These calculated values have been blurred a little, so none is exact

cubic Sc2O3 (space group Ia-3), vacancy of Sc next to interstitial H
functional: approximate HSE
transition level ε(2-/0) measured down from the CBM: 4.16 eV

α-quartz SiO2 (space group P3221), Al on Si's site next to interstitial Li
functional: approximate HSE
donor ionization energy (0/+): 6.78 eV

monoclinic HfO2 (space group P21/c, no. 14), Lu–Ca complex (Lu_Hf–Ca_Hf)
functional: approximate HSE
remark: the host may rearrange around Ca_Hf–Lu_Hf(+1); the host may rearrange around Ca_Hf–Lu_Hf(0)
donor ionization energy (0/+): 5.2 eV

4H-SiC, vanadium substitutional on Si neighboring a Cl substitutional on C
functional: approximate HSE
transition level ε(+/2+) measured down from the CBM: 0.6 eV

wurtzite AlN, Zr–Ca complex (Zr_Al–Ca_Al)
functional: approximate HSE
transition level ε(-/0) measured down from the CBM: 0.59 eV

β-Ga2O3, Zn–S complex (Zn_Ga–S_O)
functional: approximate HSE
transition level ε(-/+) measured down from the CBM: 2.4 eV

ordered Hf0.5Zr0.5O2 (space group Pc, no. 7), Mg–Mg complex (Mg_Hf–Mg_Hf), an ordered alloy
functional: approximate HSE
remark: the host may rearrange around Mg_Hf–Mg_Hf(-2); Mg_Hf–Mg_Hf(-4) can rearrange into a lower defect; Mg_Hf–Mg_Hf(-4) may not be converged
transition level ε(4-/2-) measured down from the CBM: 3.69 eV

sinoite (Si2N2O), N–C complex (N_O–C_N)
functional: approximate HSE
transition level ε(+/2+) measured down from the CBM: 6.72 eV

beta-Si3N4, H–P complex (H_i–P_Si)
functional: approximate HSE
transition level ε(0/2+) measured down from the CBM: 3.23 eV

Si-I, Zn–Al complex (Zn_Si–Al_Si)
functional: approximate HSE
transition level ε(-/0) measured down from the CBM: 0.47 eV

zinc-blende Si0.5Ge0.5, O–F complex (O_i–F_i), an ordered alloy
functional: approximate HSE
transition level ε(-/+) measured down from the CBM: 0.91 eV

C (space group Fd-3m), Ge on C's site next to Ge on C's site
functional: approximate HSE
donor ionization energy (0/+): 4.84 eV